Surrogate-model predictions

Compound; Symmetry; System; Functional; Remark; Result
4H-SiC; P63mc; nearest-neighbour configuration of Bi on the Si sublattice and a vacancy on the C sublattice; ML-HSE06; shallow levels aren't counted; transition level above valence band (-1/-2) 2.94 eV
cubic Y2O3; Ia-3; single C atom replacing Y next to Zn substituting for Y; estimated HSE06; shallow levels aren't counted; +1/0 thermodynamic level (from VBM) 1.3 eV
germanium; -; complex of the Si_Ge substitutional defect and substitutional Se on the Ge site at nearest-neighbour separation; estimated HSE06; shallow levels aren't counted; transition level above valence band (+2/+1) 0.7 eV
rock-salt MgO; -; substitutional Mg on the O site directly beside Lu substituting for Mg; ML-estimated HSE06; -; binding energy (positive if they attract) (between neutral defects) 2.97 eV
wurtzite AlN; -; B at a site normally held by Al immediately neighbouring O substituting for N; ML-HSE06; -; binding energy (Fermi level at mid-gap) 0.73 eV
hexagonal La2O3; -; Ge_La substitution next to a Cu interstitial; surrogate HSE06; -; binding energy associated with Ge_La(+1) + Cu_i(+3) → Ge_La–Cu_i(+4) 0.53 eV
wurtzite ZnO; P63mc; nearest-neighbor pair of a boron atom occupying a zinc site and substitutional silver on the zinc sublattice; ML-HSE06; -; association energy for Ag_Zn(-1) + B_Zn(+1) → Ag_Zn–B_Zn(0) 0.78 eV
bixbyite Sc2O3; -; Mo_int, q = +3; estimated HSE06; -; energy barrier for diffusion (excluding formation) 2.33 eV
beta-Si3N4; -; Zr on Si's site next to interstitial O; surrogate HSE06; -; complex binding energy for total charge 0 0.95 eV
CaF2; Fm-3m; migration of interstitial Hf, fluorite-type, charge 0; ML-r2SCAN; -; energy barrier for diffusion (excluding formation) 1.3 eV
diamond cubic Si; Fd-3m; one Ag atom in place of a host Si atom next to a single O interstitial; estimated HSE06; -; association energy for Ag_Si(0) + O_i(0) → Ag_Si–O_i(0) 0.5 eV
rutile GeO2; -; complex of Si at a Ge site and a Mn atom at an interstitial site; surrogate HSE06; shallow levels aren't counted; +3/+2 thermodynamic level (from VBM) 1.2 eV
zinc-blende AlAs; -; Nb on Al's site next to Sn on Al's site; ML-estimated HSE06; -; defect-pair binding energy for Nb_Al(+2) + Sn_Al(+1) → Nb_Al–Sn_Al(+3) -0.63 eV
zinc-blende GaAs; -; one H atom in an interstitial position immediately neighbouring a single Li atom replacing Ga; surrogate HSE06; -; defect-pair binding energy for Li_Ga(-1) + H_i(+1) → Li_Ga–H_i(0) 1.1 eV
GaP; F-43m; Sb migration by the vacancy mechanism, zinc-blende, on Ga's site, paired with a vacancy of Ga, charge -1; ML-estimated r2SCAN; -; long-range migration barrier 2.35 eV
β-Ga2O3; -; complex of Nb replacing a Ga atom and a Li atom at an interstitial site; estimated HSE06; -; complex binding energy for total charge +1 0.1 eV